Machine-learning estimates, not calculations

ML-estimated HSE06 predicts that the Zn interstitial directly beside Ga substituting for Zn in wurtzite ZnO has an association energy for Ga_Zn(+1) + Zn_i(+2) + 2 e⁻ → Ga_Zn–Zn_i(+1) of -0.55 eV.
ML-HSE06 gives the nearest-neighbour pair of the As_Zr substitutional defect and the As-on-Hf substitution in HfZrO4 in Pc (an ordered alloy) a binding energy for As_Hf(+1) + As_Zr(+1) → As_Hf–As_Zr(+2) of 0.38 eV.
ML-HSE06 gives N occupying one P site in the first coordination shell of substitutional Mo on the Ga site in zinc-blende GaP in F-43m (remark: shallow levels aren't counted) a +1/0 level relative to the VBM of 1.12 eV.
ML-estimated HSE06 gives a Se_As substitution next to a Si_Ga substitution in ZB GaAs (remark: shallow levels aren't counted) a transition level above valence band (+2/0) of 1.11 eV.
ML-HSE06 gives a vacancy left by a missing N atom adjacent to S on the N sublattice in β-Si3N4 in P63/m a complex binding energy for total charge -1 of 2.03 eV.
ML-estimated HSE06 predicts that the S_O-O_i complex in bixbyite In2O3 in Ia-3 (remark: shallow levels aren't counted) has a transition level below conduction band (+5/+2) of 1.69 eV.
ML-estimated HSE06 gives Y on the Cu sublattice as a nearest neighbour of In on the Cu sublattice in cuprite Cu2O a binding energy (positive if they attract) (between neutral defects) of 0.24 eV.
ML-estimated HSE06 predicts that the N_Ge-O_Ge pair in diamond-cubic Ge in Fd-3m has an energy released by the reaction N_Ge(0) + O_Ge(+1) → N_Ge–O_Ge(+1) of 2.5 eV.
surrogate HSE06 gives the Ta_Hf-K_i pair in monoclinic HfO2 a complex binding energy with E_F at the host's own trapped hole's level of -0.09 eV.
ML-HSE06 predicts that an extra Na atom between lattice sites with Li on the Ti sublattice as its nearest neighbour in anatase (TiO2) has a stabilization energy of the pair in Li_Ti(-3) + Na_i(+1) → Li_Ti–Na_i(-2) of 0.75 eV.
ML-predicted HSE06 gives the F_i-O_i pair in wurtzite GaN a reaction energy gain for F_i(+1) + O_i(0) → F_i–O_i(+1) of 1.31 eV.
ML-HSE06 gives the Ag_Si-Te_C complex in 3C-SiC (remark: shallow levels aren't counted) an energy of the +2/+1 transition above the valence band top of 0.07 eV.